Surrogate-model predictions

{"compound": "hexagonal NbSe2(0001) on a cubic antiperovskite Na3OCl(100) substrate", "method": "ML-estimated r²SCAN+rVV10", "remark": "this method failed a lab check: work of separation", "work of separation [J/m^2]": 0.57}
{"compound": "tetragonal TiSb2(110) on a rhombohedral B(10-11) substrate", "method": "ML-estimated r²SCAN+rVV10", "remark": "this method failed a lab check: work of separation", "work of separation [J/m^2]": 2.7}
{"compound": "C11b TaNi2(112) on a NaCl-type GdSb(100) substrate", "method": "ML-estimated r²SCAN+rVV10", "work of separation [J/m^2]": 2.86}
{"compound": "P6/mmm NdGa2(0001) on Cmce BaSiN2(010)", "method": "ML-estimated r²SCAN+rVV10", "remark": "this method failed a lab check: work of separation", "work of separation [J/m^2]": 0.88}
{"compound": "baddeleyite-type ZrO2(001)–Hf(0001) interface", "method": "ML-estimated r²SCAN+rVV10", "remark": "this method failed a lab check: a work of adhesion's change between two substrates", "work of separation [J/m^2]": 2.78}
{"compound": "cubic ZrRu(100) on a cubic Na2S(111) substrate", "method": "ML-estimated r²SCAN+rVV10", "remark": "this method failed a lab check: work of separation", "work of separation [J/m^2]": 1.01}
{"compound": "cubic HfC(100) on a TiSi2(010) [Fddd] substrate", "method": "ML-estimated r²SCAN+rVV10", "work of separation [J/m^2]": 2.22}
{"compound": "body-centered cubic Mo(100) on a trigonal Te(10-10) substrate", "method": "ML-estimated r²SCAN+rVV10", "remark": "this method failed a lab check: work of separation", "work of separation [J/m^2]": 3.3}
{"compound": "Co2Si-type Ni2Ge(100) on a cubic Cu3Au(100) substrate", "method": "ML-estimated r²SCAN+rVV10", "work of separation [J/m^2]": 3.2}
{"compound": "tetragonal VNi3(112) on a trigonal Sb2Te(0001) substrate", "method": "ML-estimated r²SCAN+rVV10", "work of separation [J/m^2]": 1.98}
{"compound": "Fm-3m Cu(100) on P-3m1 Ag2F(01-11)", "method": "ML-estimated r²SCAN+rVV10", "work of separation [J/m^2]": 2.04}
{"compound": "Ta(110) on SiO2(110) (rutile structure)", "method": "ML-estimated r²SCAN+rVV10", "remark": "this method failed a lab check: a work of adhesion's change between two substrates", "work of separation [J/m^2]": 1.72}
{"compound": "orthorhombic RbO(011) on a tetragonal GeO2(100) substrate", "method": "ML-estimated r²SCAN+rVV10", "work of separation [J/m^2]": 0.57}
{"compound": "L12 NbRh3(110) on a hexagonal Nb2GaC(10-10) substrate", "method": "ML-estimated r²SCAN+rVV10", "work of separation [J/m^2]": 2.97}
{"compound": "MgGa2O4(001)–Ta(110) interface", "method": "ML-estimated r²SCAN+rVV10", "remark": "this method failed a lab check: a work of adhesion's change between two substrates", "work of separation [J/m^2]": 1.78}
{"compound": "P4/mmm NbRu(101) on P42/mnm IrO2(100)", "method": "ML-estimated r²SCAN+rVV10", "work of separation [J/m^2]": 4.89}
{"compound": "C54-type TiSi2(010)–Nb(110) interface", "method": "ML-estimated r²SCAN+rVV10", "remark": "this method has passed no lab check, and failed one on pairs that react", "work of separation [J/m^2]": 3.93}
{"compound": "Fm-3m Co2MnSn(100) on C2/m CuAl(001)", "method": "ML-estimated r²SCAN+rVV10", "work of separation [J/m^2]": 3.98}
{"compound": "WC-type ZrTe(10-10) on a tetragonal W2B(001) substrate", "method": "ML-estimated r²SCAN+rVV10", "work of separation [J/m^2]": 2.61}
{"compound": "B2 NdZn(100) on a rhombohedral NaYS2(10-14) substrate", "method": "ML-estimated r²SCAN+rVV10", "remark": "this method failed a lab check: work of separation", "work of separation [J/m^2]": 1.05}
{"compound": "InSe(0001) [P-6m2] on an α-BaCu2Se2(101) substrate", "method": "ML-estimated r²SCAN+rVV10", "work of separation [J/m^2]": 0.25}
{"compound": "MgCu2-type NdPt2(111) on a monoclinic Pt6Si5(001) substrate", "method": "ML-estimated r²SCAN+rVV10", "work of separation [J/m^2]": 3.38}
{"compound": "cubic Fe(100) on a cubic Cu3Au(100) substrate", "method": "ML-estimated r²SCAN+rVV10", "work of separation [J/m^2]": 3.41}
{"compound": "cubic VH2(110) on an orthorhombic YGe(111) substrate", "method": "ML-estimated r²SCAN+rVV10", "work of separation [J/m^2]": 1.95}